Predictions of a model fitted to DFT for possibly hypothetical materials.

With ML-HSE06, we obtain for PdFe3Hg2O8 (R-3m) an estimated VBM–CBM gap of 1.21 eV.